Approximate values: calculated results with some random noise added.

The entry for C on N's site next to Mg on Si's site in β-Si3N4 (P63/m) (remark: C_N–Mg_Si can rearrange into a lower defect) records the approximate hybrid DFT (HSE06) pair binding energy for neutral defects (isolated defects minus complex) as 1.26 eV.
The approximate hybrid DFT (HSE06) result for the pair binding energy for neutral defects (isolated defects minus complex) of a defect pair of As substituting for N and a Ga-site vacancy in wurtzite GaN (#186) (remark: As_N–v_Ga(0) can rearrange into a lower defect; As_N–v_Ga can rearrange into a lower defect) is 4.05 eV.
Note that the approximate hybrid DFT (HSE06) pair binding energy for neutral defects (isolated defects minus complex) for a defect pair of Ta substituting for W and a H interstitial in 2H-WS2 is about 1.5 eV.
The entry for a defect pair of La substituting for Hf and Y substituting for Zr in ordered Hf0.5Zr0.5O2 (#7, chemically ordered alloy) records the approximate hybrid DFT (HSE06) pair binding energy for neutral defects (isolated defects minus complex) as about 0.63 eV.
For a system consisting of a defect pair of a substitutional Sn dopant and a substitutional Te dopant in diamond cubic Si, the approximate hybrid DFT (HSE06) pair binding energy for neutral defects (isolated defects minus complex) is 0.0 eV.
For Al on Ge's site next to Ga on Ge's site in diamond-cubic Ge (Fd-3m) (remark: Al_Ge–Ga_Ge(0) may not be converged), we find the approximate hybrid DFT (HSE06) pair binding energy for neutral defects (isolated defects minus complex) to be -0.15 eV.
Entry for a defect pair of Ti substituting for Si and the C self-interstitial in 4H-SiC (#186): approximate hybrid DFT (HSE06) pair binding energy for neutral defects (isolated defects minus complex) = 1.9 eV.
According to approximate hybrid DFT (HSE06), the pair binding energy for neutral defects (isolated defects minus complex) for a defect pair of C substituting for O and an O-site vacancy in α-quartz SiO2 (remark: C_O–v_O(0) has rearranged away from the named sites) equals about 0.5 eV.
Modelling a defect pair of F substituting for O and the O self-interstitial in β-Ga2O3 (remark: F_O–O_i(0) has rearranged away from the named sites) with approximate hybrid DFT (HSE06), one finds that the pair binding energy for neutral defects (isolated defects minus complex) is about 2.22 eV.
Property: pair binding energy for neutral defects (isolated defects minus complex); system: N on S's site next to Ti on Mo's site in 2H-MoS2 (P63/mmc); approximate hybrid DFT (HSE06) value: 0.15 eV.
The approximate hybrid DFT (HSE06) functional places the pair binding energy for neutral defects (isolated defects minus complex) for B on Si's site next to Mg on Si's site in β-Si3N4 (P63/m) at 1.19 eV.
Applied to As on Si's site next to S on Si's site in diamond cubic Si (Fd-3m), approximate hybrid DFT (HSE06) gives the pair binding energy for neutral defects (isolated defects minus complex) as 0.81 eV.
The entry for a defect pair of Hf substituting for In and a Ga-site vacancy in InGaZnO4 (#10, chemically ordered alloy) (remark: Hf_In–v_Ga can rearrange into a lower defect; the host may rearrange around v_Ga(0); v_Ga can rearrange into a lower defect) records the approximate hybrid DFT (HSE06) pair binding energy for neutral defects (isolated defects minus complex) as about 2.02 eV.
The approximate hybrid DFT (HSE06) pair binding energy for neutral defects (isolated defects minus complex) for a defect pair of S substituting for N and a Ga-site vacancy in α-GaN (remark: S_N–v_Ga can rearrange into a lower defect) is 3.7 eV.
